ML-r2SCAN+rVV10 gives V(110)/RuO2(110) (remark: this method failed a lab check) a reversible work per unit area to separate the interface into two free surfaces of 5.37 J/m².
ML-r2SCAN+rVV10 gives Co(0001)/Li2O(111) (remark: this method failed a lab check) a reversible work per unit area to separate the interface into two free surfaces of 0.66 J/m².
ML-r2SCAN+rVV10 predicts that CuAu(101)/B-terminated MoB2(0001) (remark: this method failed a lab check) has a reversible work per unit area to separate the interface into two free surfaces of 2.65 J/m².
ML-r2SCAN+rVV10 gives In(101) on Li2CO3(001) (zabuyelite structure) (remark: this method failed a lab check) a reversible work per unit area to separate the interface into two free surfaces of 0.29 J/m².
ML-r2SCAN+rVV10 predicts that Pt3Sn(111)/Mo2C(111) (remark: this method failed a lab check) has a reversible work per unit area to separate the interface into two free surfaces of 3.48 J/m².
ML-r2SCAN+rVV10 gives Rh(111)/W2B(101) (remark: this method failed a lab check) a reversible work per unit area to separate the interface into two free surfaces of 5.51 J/m².
ML-r2SCAN+rVV10 predicts that Tl(0001)/BaO-terminated BaSnO3(001) (remark: this method failed a lab check) has a reversible work per unit area to separate the interface into two free surfaces of 0.52 J/m².
ML-r2SCAN+rVV10 predicts that Na(110)/WO2(100) (remark: this method failed a lab check) has a reversible work per unit area to separate the interface into two free surfaces of 1.41 J/m².
ML-r2SCAN+rVV10 gives Pb(001)/C-terminated Ti3AlC(001) (remark: this method failed a lab check) a reversible work per unit area to separate the interface into two free surfaces of 1.43 J/m².
ML-r2SCAN+rVV10 gives Mg(0001)/C54-structured TiSi2(001) (remark: this method failed a lab check) a reversible work per unit area to separate the interface into two free surfaces of 1.77 J/m².
ML-r2SCAN+rVV10 gives Pb(001) on CdF2(110) (fluorite structure) (remark: this method failed a lab check) a reversible work per unit area to separate the interface into two free surfaces of 0.68 J/m².
ML-r2SCAN+rVV10 gives Pd(001)/SrO(001) (remark: this method failed a lab check) a reversible work per unit area to separate the interface into two free surfaces of 1.20 J/m².